Q: What does ML-DFT (r2SCAN) give for a stack with a mixed oxide of thorium (75%) and niobium (25%) between amorphous SiO2 and amorphous HfO2 (remark: a learned potential made the glass; this method failed a lab check; the HfO2 is largely crystalline)?
A: The threshold shift is -0.289 V.

Task: estimate the ML-DFT (r2SCAN) result for a stack with a mixed oxide of aluminum (75%) and thulium (25%) between amorphous SiO2 and amorphous HfO2 (remark: a learned potential made the glass; this method failed a lab check; the HfO2 is largely crystalline).
Answer: threshold shift 0.025 V

Task: estimate the ML-DFT (r2SCAN) result for amorphous SiO2/HfO2 with an oxide layer of 50% Sn and 50% Ti (remark: a learned potential made the glass; this method failed a lab check; the HfO2 is largely crystalline).
Answer: threshold shift -0.115 V

Q: What does ML-DFT (r2SCAN) give for amorphous SiO2/HfO2 with an oxide layer of 75% Zr and 25% Yb (remark: a learned potential made the glass; this method failed a lab check; the HfO2 is largely crystalline)?
A: The threshold shift is -0.101 V.

Q: What does ML-DFT (r2SCAN) give for a stack with a mixed oxide of ytterbium (75%) and boron (25%) between amorphous SiO2 and amorphous HfO2 (remark: a learned potential made the glass; this method failed a lab check; the HfO2 is largely crystalline)?
A: The threshold shift is -0.228 V.

Task: estimate the ML-DFT (r2SCAN) result for an amorphous SiO2/HfO2 stack with an oxide layer whose cations are 50% indium and 50% niobium at a combined areal density of 10.9×10¹⁴ cm⁻² (remark: a learned potential made the glass; this method failed a lab check; the HfO2 is largely crystalline).
Answer: threshold shift -0.139 V

Q: What does ML-DFT (r2SCAN) give for a stack with a mixed oxide of scandium (75%) and vanadium (25%) between amorphous SiO2 and amorphous HfO2 (remark: a learned potential made the glass; this method failed a lab check; the HfO2 is largely crystalline)?
A: The threshold shift is -0.151 V.

Task: estimate the ML-DFT (r2SCAN) result for a stack with a mixed oxide of scandium (75%) and thallium (25%) between amorphous SiO2 and amorphous HfO2 (remark: a learned potential made the glass; this method failed a lab check; the HfO2 is largely crystalline).
Answer: threshold shift -0.397 V

Q: What does ML-DFT (r2SCAN) give for amorphous SiO2/HfO2 with an oxide layer of 75% V and 25% Mo (remark: a learned potential made the glass; this method failed a lab check; the HfO2 is largely crystalline)?
A: The threshold shift is -0.239 V.

Task: estimate the ML-DFT (r2SCAN) result for a-SiO2/BeO_x/a-HfO2 (3.6×10¹⁴ Be atoms/cm² in the interlayer) (remark: a learned potential made the glass; this method failed a lab check; the HfO2 is largely crystalline).
Answer: threshold shift 0.054 V

Q: What does ML-DFT (r2SCAN) give for an amorphous SiO2/HfO2 stack with an oxide layer whose cations are 50% tin and 50% lutetium at a combined areal density of 3.6×10¹⁴ cm⁻² (remark: a learned potential made the glass; this method failed a lab check; the HfO2 is largely crystalline)?
A: The threshold shift is -0.130 V.

Task: estimate the ML-DFT (r2SCAN) result for a stack with a mixed oxide of gallium (50%) and thallium (50%) between amorphous SiO2 and amorphous HfO2 (remark: a learned potential made the glass; this method failed a lab check; the HfO2 is largely crystalline).
Answer: threshold shift -0.747 V

Q: What does ML-DFT (r2SCAN) give for a-SiO2/ScO_x/a-HfO2 (10.9×10¹⁴ Sc atoms/cm² in the interlayer) (remark: a learned potential made the glass; this method failed a lab check; the HfO2 is largely crystalline)?
A: The threshold shift is -0.118 V.

Q: What does ML-DFT (r2SCAN) give for a stack with a mixed oxide of aluminum (75%) and lithium (25%) between amorphous SiO2 and amorphous HfO2 (remark: a learned potential made the glass; this method failed a lab check; the HfO2 is largely crystalline)?
A: The threshold shift is -0.293 V.

Task: estimate the ML-DFT (r2SCAN) result for an amorphous SiO2/HfO2 stack with an oxide layer whose cations are 50% tantalum and 50% phosphorus at a combined areal density of 3.6×10¹⁴ cm⁻² (remark: a learned potential made the glass; this method failed a lab check; the HfO2 is largely crystalline).
Answer: threshold shift -0.409 V

Q: What does ML-DFT (r2SCAN) give for a stack with a mixed oxide of radium (50%) and scandium (50%) between amorphous SiO2 and amorphous HfO2 (remark: a learned potential made the glass; this method failed a lab check; the HfO2 is largely crystalline)?
A: The threshold shift is -0.701 V.